Estimates for ideal, clean interfaces

ML-predicted r2SCAN+rVV10 predicts that Fm-3m CaF2(110) on Pnma Ca3SiO(001) has a work of separation of 1.3 J/m².
ML-predicted r2SCAN+rVV10 predicts that the MoSi2-type TaNi2(110)/rhombohedral Ga2O3(10-11) interface (remark: this method failed a lab check: work of separation) has a work of separation of 2.9 J/m².
ML-predicted r2SCAN+rVV10 gives the hexagonal Nb2GaC(0001)/PbFCl-type BaHCl(001) interface (remark: this method failed a lab check: work of separation) a work of separation of 0.9 J/m².
ML-predicted r2SCAN+rVV10 predicts that the fluorite-type PrH2(110)/tetragonal AgLaOS(001) interface (remark: this method failed a lab check: work of separation) has a work of separation of 1.8 J/m².
ML-predicted r2SCAN+rVV10 gives Cmcm ScGe(111) on P-3m1 La2O2S(0001) (remark: this method failed a lab check: work of separation) a work of separation of 1 J/m².
ML-predicted r2SCAN+rVV10 predicts that the orthorhombic Ni2Ge(001)/tetragonal NbPd3(001) interface has a work of separation of 4.3 J/m².
ML-predicted r2SCAN+rVV10 gives the cubic FeCo(110)/hexagonal YB2(11-20) interface a work of separation of 3 J/m².
ML-predicted r2SCAN+rVV10 predicts that Pnma TiSi(001) on Fddd TiGe2(111) has a work of separation of 2.2 J/m².
ML-predicted r2SCAN+rVV10 gives the orthorhombic Ir2Si(001)/hexagonal perovskite Ba5Ta4O15(0001) interface (remark: this method failed a lab check: work of separation) a work of separation of 0.7 J/m².
ML-predicted r2SCAN+rVV10 gives the D0a TaNi3(010)/CsCl-type TmTl(110) interface a work of separation of 3.5 J/m².
ML-predicted r2SCAN+rVV10 gives the YB-terminated YB2(11−21) (aluminium diboride type)–Pt3Sn(111) interface (remark: this method has passed no lab check, and failed one on pairs that react) a work of separation of 3.3 J/m².
ML-predicted r2SCAN+rVV10 gives the cubic MgPd(110)/tetragonal Zr3Si(100) interface a work of separation of 2.6 J/m².